Estimates, from a fitted model

# ML-estimated formation energy [eV/atom]; ML-estimated Debye temperature θ_D [kelvins]; ML-estimated hardness [GPa]; ML-estimated bulk modulus K [GPa]
OZn6 | -0.41 301 3.53 82
Ba₂CeV₂O₉ | -3.13 320 4.23 63
KRbN | -0.14 179 1.00 18.1
NaZr₃N₃Cl₄ | -1.97 302 4.56 47.4
Ba₂Al₉TlPt₁₅ | -0.88 268 7.2 162
Cd₃O₄ | -1.10 303 4.30 127
orthorhombic CaH₆SO₇ (Pbca, orthorhombic) | -1.59 384 1.23 35.4
Pr₂Se₃O₁₀ | -2.02 290 3.11 51
P₃Ru | -0.58 571 13.1 165
PbICl | -0.92 121 0.396 24.9
Cs₂Al | 0.04 74.5 0.56 5.2
Au2Pd | -0.09 206 1.60 174
LiPd2 | -0.28 290 2.43 118
hexagonal B₂Pr (P6/mmm, hexagonal) | -0.56 542 11.4 138
Cs₅ClO₆ | -1.40 150 1.09 24.0
dibromine pentoxide (Br₂O₅) | 0.03 222 1.58 17.1
Zr₃C₀.₀₆₄₅N₁.₂₂₅₅ | -1.25 381 9.6 155
OF₃ | -0.14 162 0.74 5.1
Rb2Si2S5 | -1.23 193 1.24 16.0
RbAgS | -0.79 178 0.60 25.9
Pd₅Ni₂ | -0.04 316 1.49 186
CuAl₃ | -0.13 451 4.39 94
PRh | -0.71 415 8.0 192
NbSi₀.₇Cu₁.₃ | -0.41 408 10.9 181
Mn₃O₂ | -1.47 449 6.8 114
MgCo₃Se₄ | -0.57 231 2.71 53
Na₃AlN₂ | -0.61 506 4.74 65
Pd₂MnSi | -0.57 263 3.47 152
R-3m YIO | -3.02 224 3.31 38.3
Cs₄CdBr₆ | -1.86 114 0.428 12.2
orthorhombic Rb₂I₂O₄ (Pbam, orthorhombic) | -1.09 171 1.47 24.2
Nd4Cr2Fe2NiO16 | -2.61 401 7.1 125